Crystal  Symmetry  System  Method  Remark  Result
Rb2SrCl4  C2/m  -  ML-r²SCAN+rVV10  -  E_form -2.52 eV/atom
amorphous 49.3Ta2O5–32.8MgO–17.9ZrO2 (mol%)  -  -  ML-r²SCAN+rVV10  a learned potential made the glass  density 6.97 g cm⁻³
NaBiSe2  R-3m  -  ML-HSE06  -  predicted energy band gap 1.67 eV
1L-WS2 channel with an amorphous Bi2O3 dielectric  -  -  ML-r²SCAN with hybrid band edges  a learned potential made the glass; this method failed a lab check  CBO (Bi2O3 relative to WS2) 0.73 eV
bilayer YCS  -  -  ML-r²SCAN+rVV10  this method failed a lab check  interlayer separation energy 0.348 J m-2
1L-MoSe2 channel with an amorphous Ti0.4Hf0.6O2 dielectric  -  -  ML-r²SCAN with hybrid band edges  a learned potential made the glass; this method failed a lab check  CBO (Hf0.6Ti0.4O2 relative to MoSe2) 0.91 eV
Ge0.5Si0.5/Ge0.78125Sn0.21875 heterojunction, pseudomorphic on Si0.5Ge0.5(001)  -  -  ML-HSE06 + spin-orbit coupling  this method failed a lab check  CBO (Sn0.21875Ge0.78125 relative to Si0.5Ge0.5) 0.09 eV
cubic Ir (iridium)  Fm-3m  dilute-limit S incorporation  ML-r2SCAN  -  ΔH_sol (elemental solute reference) 2.83 eV
triclinic CoSb2S2O4F12(010) surface  P-1  from the bulk band edges  ML-HSE06  -  ionization energy 9.09 eV
monoclinic Li2SnSiS4  Cm  -  ML-r²SCANh  -  E_form -1.04 eV/atom
LaRe4Ir8  I4/mmm  (100) surface  ML-r2SCAN  -  r²SCAN adsorption energy of N -1.54 eV
AlP0.9375As0.0625/Hg0.375Zn0.0625Mg0.5625Se heterojunction, pseudomorphic on GaP(001)  -  -  ML-HSE06 + spin-orbit coupling  this method failed a lab check  CBO (Hg0.375Zn0.0625Mg0.5625Se relative to AlAs0.0625P0.9375) -0.38 eV